The following values are all machine-learning estimates of the named functional's results, rather than calculations or measurements. Some random noise has been added.

Here the pairing energy for neutral defects (energy cost of separating the pair) for the Sc(i)-Cu(Al) associate in θ-alumina is given by ML-estimated HSE06 hybrid DFT as 8.7 eV.
Density functional theory with ML-estimated HSE06 hybrid DFT puts the binding energy (positive if they attract) (between neutral defects) for Cl on O's site next to Ti on Al's site in rhombohedral LaAlO3 (R-3c) at about 0.5 eV.
Next is Si on Ge's site next to interstitial Li in diamond-cubic Ge (Fd-3m), where ML-estimated HSE06 hybrid DFT puts the binding energy for neutral pair from neutral constituents (isolated defects minus complex) at about 0.17 eV.
With exchange and correlation described by ML-estimated HSE06 hybrid DFT, the binding energy (positive if they attract) (between neutral defects) for a substitutional P dopant next to a substitutional Mo dopant (P$_\text{Ge}$–Mo$_\text{Ge}$) in Ge is 1.6 eV.
For a defect pair of a nitrogen-for-phosphorus substitution and a carbon-for-phosphorus substitution (NP–CP) in GaP, we find the ML-estimated HSE06 hybrid DFT pairing energy for neutral pair from neutral constituents (positive means attraction) to be about -0.2 eV.
Turning to N on O's site next to interstitial Pt in β-Ga2O3 (C2/m), the ML-estimated HSE06 hybrid DFT association energy (> 0 is attractive) for neutral defects amounts to 2.8 eV.
The ML-estimated HSE06 hybrid DFT result for the binding energy Eb for neutral defects (positive = bound) of substitutional Al on the Mg site complexed with an interstitial Cu atom (Al_Mg–Cu_i) in B1 MgO is about 1.00 eV.
Question: For the C–F complex (C_i–F_Si) in zinc blende SiGe (alloy in an ordered configuration), what is the pairing energy (neutral defects, > 0 is attractive) in ML-estimated HSE06 hybrid DFT? Answer: about 2.49 eV.
Our ML-estimated HSE06 hybrid DFT estimate of the binding energy (positive if they attract) (between neutral defects) for an Y substitutional on Ge next to a Nb substitutional on Si (Y_Ge–Nb_Si) in zinc-blende Si₀.₅Ge₀.₅ (compositionally ordered alloy) is 3.6 eV.
